{"formula": "RhLaCa3F12", "sg": "Pm-3m", "xc": "ML-DFT (r2SCAN)", "high-frequency dielectric constant ε_∞": 2.34}
{"formula": "AgLiBa2Te2Se", "sg": "P6_3/mmc", "xc": "ML-hybrid DFT (HSE06)", "high-frequency dielectric constant ε_∞": 6.07}